Estimated by a model fitted to DFT

Task: estimate the estimated r2SCAN+rVV10 result for zinc(0001) on top of hafnium oxide (001) (tetragonal zirconia structure) (remark: this method failed a lab check: a work of adhesion's change between two substrates).
Answer: interfacial cleavage energy 0.45 J/m^2

Task: estimate the estimated r2SCAN+rVV10 result for ZrPtGe(100) (Pnma)/lanthanum dihydride (110) (Fm-3m).
Answer: work of separation (WoS) 2.26 J/m^2

Q: What does estimated r2SCAN+rVV10 give for YZn(110) (Pm-3m)/thallium bromide (110) (Pm-3m) (remark: this method failed a lab check: work of separation)?
A: The work of separation (WoS) is 1.16 J/m^2.

Q: What does estimated r2SCAN+rVV10 give for Cu3Al(001) (Pmmn)/zinc germanium arsenide (110) (I-42d) (remark: this method failed a lab check: work of separation)?
A: The work of separation (WoS) is 1.5 J/m^2.

Q: What does estimated r2SCAN+rVV10 give for strontium bismuth tantalate (100) (Cmc2_1)/barium oxide (100) (Fm-3m)?
A: The work of separation (WoS) is 1.33 J/m^2.

Task: estimate the estimated r2SCAN+rVV10 result for Ir3Ge7(110) (Im-3m)/InGaSb2(100) (P-4m2) [zincblende (110)] (remark: this method failed a lab check: work of separation).
Answer: work of separation (WoS) 1.44 J/m^2

Task: estimate the estimated r2SCAN+rVV10 result for Pbcn V2C(110) on I4/mmm In(001).
Answer: work of separation (WoS) 3.28 J/m^2

Task: estimate the estimated r2SCAN+rVV10 result for rhodium(111) (Fm-3m)/Co2MnGe(110) (Fm-3m).
Answer: work of separation (WoS) 4.67 J/m^2

Task: estimate the estimated r2SCAN+rVV10 result for Al(001) on Ta2C(01−11) (anti-CdI2 structure) (remark: this method has passed no lab check, and failed one on pairs that react).
Answer: interfacial cleavage energy 3.08 J/m^2

Task: estimate the estimated r2SCAN+rVV10 result for MgPd(111) (Pm-3m)/dirhodium phosphide (100) (Fm-3m).
Answer: work of separation (WoS) 3.19 J/m^2

Task: estimate the estimated r2SCAN+rVV10 result for platinum diselenide (0001) (P-3m1)/PtTe(0001) (R-3m).
Answer: work of separation (WoS) 0.39 J/m^2

Q: What does estimated r2SCAN+rVV10 give for hafnium(0001) on top of Hf-terminated strontium hafnate (101) (orthorhombic perovskite type) (remark: this method failed a lab check: a work of adhesion's change between two substrates)?
A: The interfacial cleavage energy is 1.98 J/m^2.

Task: estimate the estimated r2SCAN+rVV10 result for CaMg2Bi2(0001) (P-3m1)/lithium antimonide (111) (Fm-3m).
Answer: work of separation (WoS) 1.22 J/m^2

Q: What does estimated r2SCAN+rVV10 give for Pm-3m ZrRh3(100) on P63/mmc Al5C3N(0001) (remark: this method failed a lab check: work of separation)?
A: The work of separation (WoS) is 3 J/m^2.

Q: What does estimated r2SCAN+rVV10 give for osmium(0001) on top of lanthanum oxyorthosilicate (−101) (X1 oxyorthosilicate type) (remark: this method failed a lab check: a work of adhesion's change between two substrates)?
A: The interfacial cleavage energy is 1.33 J/m^2.

Q: What does estimated r2SCAN+rVV10 give for CuAu(101) on B-ended MoB2(0001) (rhombohedral MoB2 structure) (remark: this method has passed no lab check, and failed one on pairs that react)?
A: The interfacial cleavage energy is 2.59 J/m^2.

Q: What does estimated r2SCAN+rVV10 give for copper(001) on top of titanium disilicide (010) (C49 structure) (remark: this method has passed no lab check, and failed one on pairs that react)?
A: The interfacial cleavage energy is 3.14 J/m^2.

Q: What does estimated r2SCAN+rVV10 give for Ba2PdF6(100) (Cmce)/lanthanum copper oxyselenide (102) (P4/nmm)?
A: The work of separation (WoS) is 0.94 J/m^2.

Task: estimate the estimated r2SCAN+rVV10 result for TbMg(111) (Pm-3m)/yttrium orthoaluminate (110) (Pnma) (remark: this method failed a lab check: work of separation).
Answer: work of separation (WoS) 1.98 J/m^2

Q: What does estimated r2SCAN+rVV10 give for bismuth telluride (0001) (R-3m)/Sb2Te2Se(0001) (R-3m)?
A: The work of separation (WoS) is 0.31 J/m^2.

Task: estimate the estimated r2SCAN+rVV10 result for copper(111) (Fm-3m)/KLaTe2(0001) (R-3m) (remark: this method failed a lab check: work of separation).
Answer: work of separation (WoS) 0.34 J/m^2

Task: estimate the estimated r2SCAN+rVV10 result for PtCoO2(0001) (R-3m)/CaAg(111) (Cmcm).
Answer: work of separation (WoS) 4.28 J/m^2

Q: What does estimated r2SCAN+rVV10 give for Fm-3m Rh(111) on Pnma BaSi2O5(100) (remark: this method failed a lab check: work of separation)?
A: The work of separation (WoS) is 0.42 J/m^2.

Q: What does estimated r2SCAN+rVV10 give for titanium disilicide (001) (Fddd)/CuAl(001) (C2/m)?
A: The work of separation (WoS) is 2.87 J/m^2.